Estimates for ideal, clean interfaces

crystal & method & remark & result \\
\hline
trigonal Ta$_{2}$C(10$\bar{1}$0) on a trigonal Tm$_{2}$O$_{2}$S(0001) substrate & ML-predicted r²SCAN+rVV10 & this method failed a lab check: work of separation & ideal work of separation (W$_{sep}$) 2.75 J/m² \\
hexagonal BeO(0001)A on an orthorhombic Sr$_{2}$Si(100) substrate & ML-predicted r²SCAN+rVV10 & - & ideal work of separation (W$_{sep}$) 1.29 J/m² \\
tetragonal TaRu(101) on a CsCl-type VTc(111) substrate & ML-predicted r²SCAN+rVV10 & - & ideal work of separation (W$_{sep}$) 4.62 J/m² \\
cubic YH$_{2}$(111) on a CsCl-type TiTc(110) substrate & ML-predicted r²SCAN+rVV10 & - & ideal work of separation (W$_{sep}$) 2.49 J/m² \\
tetragonal Ti$_{4}$O$_{5}$(100) on an α-Tl(10$\bar{1}$0) substrate & ML-predicted r²SCAN+rVV10 & - & ideal work of separation (W$_{sep}$) 1.14 J/m² \\
cubic LuMg(110) on an anosovite-type Ta$_{3}$N$_{5}$(001) substrate & ML-predicted r²SCAN+rVV10 & this method failed a lab check: work of separation & ideal work of separation (W$_{sep}$) 3.09 J/m² \\
orthorhombic Sr$_{2}$Ta$_{2}$O$_{7}$(010) on a cubic BaZrO$_{3}$(100) substrate & ML-predicted r²SCAN+rVV10 & - & ideal work of separation (W$_{sep}$) 1.19 J/m² \\
orthorhombic Sr$_{2}$PdO$_{3}$(001) on a tetragonal MgF$_{2}$(110) substrate & ML-predicted r²SCAN+rVV10 & - & ideal work of separation (W$_{sep}$) 0.63 J/m² \\
Ag(111)–valentinite-structured Sb$_{2}$O$_{3}$(100) interface & ML-predicted r²SCAN+rVV10 & this method failed a lab check: a work of adhesion's change between two substrates & separation work 0.34 J/m² \\
hexagonal Pt$_{2}$B(0001) on a cubic Xe(110) substrate & ML-predicted r²SCAN+rVV10 & this method failed a lab check: work of separation & ideal work of separation (W$_{sep}$) 0.34 J/m² \\
tetragonal Ta$_{2}$Ni(110) on a hexagonal La(0001) substrate & ML-predicted r²SCAN+rVV10 & - & ideal work of separation (W$_{sep}$) 3.29 J/m² \\
CuAu-I-type MnPt(101) on a tetragonal Sn(100) substrate & ML-predicted r²SCAN+rVV10 & - & ideal work of separation (W$_{sep}$) 2.2 J/m² \\
Al(001) on BeAl2O4(100) (olivine structure) & ML-predicted r²SCAN+rVV10 & this method failed a lab check: a work of adhesion's change between two substrates & separation work 1.65 J/m² \\
tetragonal NbTe$_{4}$(110) on a body-centered cubic Nb(110) substrate & ML-predicted r²SCAN+rVV10 & - & ideal work of separation (W$_{sep}$) 2.39 J/m² \\
bct In(101) on a B1 TbTe(100) substrate & ML-predicted r²SCAN+rVV10 & - & ideal work of separation (W$_{sep}$) 0.83 J/m² \\
B2 YbIn(100) on an anosovite-type Ta$_{3}$N$_{5}$(110) substrate & ML-predicted r²SCAN+rVV10 & this method failed a lab check: work of separation & ideal work of separation (W$_{sep}$) 1.98 J/m² \\